Machine-learning estimates, not calculations

tetragonal silver gallium telluride (110) covered by cubic TiPtSn(110) was studied in estimated r²SCAN+rVV10, where its interfacial work of separation equals 1.84 J m-2.
Within estimated r²SCAN+rVV10, cubic YPt₃(110) covered by tetragonal TiAlN₂(001) [rock salt (100)] is found to have an interfacial work of separation of 3.41 J m-2.
Within estimated r²SCAN+rVV10, orthorhombic Cr₃C(001) covered by tetragonal cobalt distannide (100) is found to have an interfacial work of separation of 3.57 J m-2.
Within estimated r²SCAN+rVV10, titanium disilicide (001) [Cmcm] covered by hexagonal nickel arsenide (10-11) is found to have an interfacial work of separation of 2.75 J m-2.
Pt(111) on TiO2-ended BaTiO3(001) (cubic perovskite structure) was studied in estimated r²SCAN+rVV10 (remark: this method failed a lab check: a work of adhesion's change between two substrates), where its interfacial work of separation equals 1.36 J m-2.
Within estimated r²SCAN+rVV10, cubic vanadium nitride (100) covered by tetragonal Ti₄O₅(001) is found to have an interfacial work of separation of 2.8 J m-2.
cubic potassium bromide (100) covered by orthorhombic BaAg₂(011) was studied in estimated r²SCAN+rVV10 (remark: this method failed a lab check: work of separation), where its interfacial work of separation equals 0.4 J m-2.
Within estimated r²SCAN+rVV10, Pm-3m LiTl(100) on Pnma PdSi(011) is found to have an interfacial work of separation of 1.85 J m-2.
Within estimated r²SCAN+rVV10, orthorhombic AgCd₂GaS₄(110) covered by tetragonal niobium tetratelluride (100) (remark: this method failed a lab check: work of separation) is found to have an interfacial work of separation of 0.34 J m-2.
hexagonal palladium silicide (0001) covered by hexagonal Ti₂GaC(0001) was studied in estimated r²SCAN+rVV10, where its interfacial work of separation equals 4.21 J m-2.
Within estimated r²SCAN+rVV10, tetragonal CdZnTe₂(001) [zincblende (100)] covered by hexagonal molybdenum phosphide (10-10) (remark: this method failed a lab check: work of separation) is found to have an interfacial work of separation of 0.73 J m-2.
hexagonal LaGa₂(10-11) covered by tetragonal manganese aluminum (001) was studied in estimated r²SCAN+rVV10, where its interfacial work of separation equals 2.47 J m-2.